Machine-learning estimates for materials that may not exist:

According to ML-r2SCAN+rVV10 with HSE06 band edges, GdScO3(100) on top of MoSe2(0001) (remark: 4f levels left out) has a valence offset (film less substrate) of -1.60 eV.

According to ML-r2SCAN+rVV10 with HSE06 band edges, ZnAl2O4(100) on top of Ge(110), lattice match 2 has a valence offset (film less substrate) of -4.01 eV.

At the ML-r2SCAN+rVV10 with HSE06 band edges level, Fd-3m ZnAl2O4(110) on R-3c NdAlO3(01-12), fit 3 (remark: 4f levels left out) shows a valence offset (film less substrate) of -0.95 eV.

According to ML-r2SCAN+rVV10 with HSE06 band edges, MgF2(100) on top of InNbO4(110) has a valence offset (film less substrate) of -2.68 eV.

According to ML-r2SCAN+rVV10 with HSE06 band edges, P-3m1 Pr2O2Se(0001) on P4/nmm CaHCl(001) (remark: 4f levels left out) has a valence offset (film less substrate) of 2.19 eV.

According to ML-r2SCAN+rVV10 with HSE06 band edges, XeF2(101) on top of CaCN2(01-12) has a valence offset (film less substrate) of -2.59 eV.

At the ML-r2SCAN+rVV10 with HSE06 band edges level, La2O2Se(0001) on top of TlAsS2(001) shows a valence offset (film less substrate) of 0.26 eV.

At the ML-r2SCAN+rVV10 with HSE06 band edges level, rhombohedral LaAlO3(01-12) on top of SrZn2As2(0001) shows a valence offset (film less substrate) of -2.60 eV.

At the ML-r2SCAN+rVV10 with HSE06 band edges level, Bi2MoO6(100) on top of Lu2Ti2O7(100) shows a valence offset (film less substrate) of 0.22 eV.

According to ML-r2SCAN+rVV10 with HSE06 band edges, BaZnO2(01-12) on top of CaMg2Sb2(0001) has a valence offset (film less substrate) of -2.68 eV.

According to ML-r2SCAN+rVV10 with HSE06 band edges, Pnma Ca2Ge(001) on P42/mnm TiO2(100) has a valence offset (film less substrate) of 3.09 eV.

According to ML-r2SCAN+rVV10 with HSE06 band edges, AlTaO4(010) on top of ScF3(100) has a valence offset (film less substrate) of 2.70 eV.